Learned estimates of DFT results for possibly hypothetical materials:

magnesium nickel gallium oxide MgNiGa4O8 in R3m, rhombohedral; ML-r2SCAN+U (remark: without LO-TO splitting); highest optical phonon frequency at Γ 728 cm-1
Y-Zr-Ga compound YZrGa in P4/nmm, tetragonal; ML-r2SCAN; plasma frequency ω_p 3.05 eV
barium titanium sulfide Ba2TiS4 in P21/m, monoclinic, titanium-site gallium; ML-HSE06 (remark: further charges may be stable); charge-state transition level (+/0) referenced to the VBM 0.65 eV
Ti3Si2W3Au in C2, monoclinic; ML-r2SCAN; intrinsic resistivity at 300 K 80 micro-ohm cm
junction between KTa0.25Nb0.75O3 and SrZr0.75Sn0.25O3, coherently strained to (001)-oriented KTaO3; an ML model of a dielectric-dependent hybrid with spin–orbit coupling (remark: this method failed a lab check); valence-band offset (first layer minus the second layer) 0.49 eV
potassium titanium arsenide K8TiAs4 in P1, triclinic, temp. 300 K; ML-r2SCAN; isotopically pure κ_ph 0.52 W m-1 K-1
Li2SiAs2 in Ibam; ML-r2SCAN; shear modulus G 19.3 GPa
ZnFeHg2Ru2O9(-211) slab in P-1, triclinic; ML-r2SCAN; surface energy σ 0.90 J/m²